Learned estimates of DFT results for real and hypothetical materials (not simulated directly)

With an ML model of the study of a defect (r2SCAN, against HSE06's band edges), we obtain for the H interstitial (H<sub>i</sub>) in Hf<sub>3</sub>GeO<sub>8</sub> in I-42m (remark: further charges may be stable) a ΔE<sub>f</sub> of the defect at midgap under optimal growth conditions for its formation of 1.46 eV.
Calculations on Sb2TeS2 in C2/m with ML-r2SCANh yield a low-frequency dielectric constant of 64.5.
Calculations on a neutral Lu vacancy in CoLuF6 in R-3 (Lu-rich) with ML-r2SCAN+U yield an E<sub>f</sub> of 16.28 eV.
Calculations on amorphous Si30Ga22Sb10Se38 with ML-hybrid DFT (HSE06) (remark: a learned potential made the glass) yield an estimated band gap excluding tail states of 1.98 eV.
With ML-r2SCAN with HSE06 band edges, we obtain for a Zr self-interstitial (Zr<sub>i</sub>) in ordered Ti<sub>0.25</sub>Zr<sub>0.75</sub>O<sub>2</sub> in P1 (in the growth that favours it most) (remark: further charges may be stable) a formation energy (E<sub>F</sub> = E<sub>g</sub>/2) of 0.89 eV.
Calculations on I4/mcm TiSb<sub>2</sub> (112) covered by I4/mmm Gd<sub>2</sub>BiO<sub>2</sub> (001) with ML-r2SCAN+rVV10 (remark: this method failed a lab check) yield a work of separation (WoS) of 2.23 J/m².
Calculations on Re<sub>2</sub>CrW in Fm-3m with ML-DFT (r2SCAN) yield an electrical resistivity at 300 K of 23.3 μΩ-cm.
Calculations on monolayer PdSe2 on Mg(0001) with ML-r2SCAN+rVV10 yield a work per unit area to rigidly separate the interface of 3.45 J/m².
Calculations on ML SnS<sub>2</sub>/Au (111) with ML-r2SCAN+rVV10 yield a work per unit area to rigidly separate the interface of 0.62 J/m².
With ML-DFT (r2SCAN), we obtain for melt-quenched amorphous titanium-antimony-sulfur (22 at.% Ti, 59 at.% Sb and 19 at.% S) (remark: a learned potential made the glass) an ε<sub>s</sub> of 33.8.
With ML-DFT (r2SCAN), we obtain for a (10-1)-oriented surface of Au<sub>3</sub>Sr<sub>2</sub>Rb<sub>2</sub>K<sub>5</sub>O<sub>6</sub> in P-1 an ionization energy of 2.27 eV.
With ML-r2SCAN+rVV10 with HSE06 band edges, we obtain for Mg on Sc's site in Sc2GeSe4 in Fd-3m (in the growth that favours it most) (remark: further charges may be stable) a formation energy (E<sub>F</sub> = E<sub>g</sub>/2) of -0.32 eV.